Q: What does ML-r2SCAN meta-GGA give for a neutral scandium vacancy defect in BaCuScS3 (Cmcm) (in the scandium-rich limit)?
A: The E_form is 7.48 eV.

Q: What does ML-HSE06 hybrid DFT give for the (0001) surface plane of Ba3MnGe2O8 (P-3m1) (from the bulk band edges)?
A: The E_vac − E_VBM is 4.28 eV.

Task: estimate the ML-r2SCAN meta-GGA result for a neutral oxygen vacancy defect in BiZrSbO6 (Pna21) (in the oxygen-rich limit).
Answer: E_form 3.54 eV

Q: What does ML-r2SCAN meta-GGA give for K2Hg3Si2S8 (C2)?
A: The ε∞ (r2SCAN) is 4.91.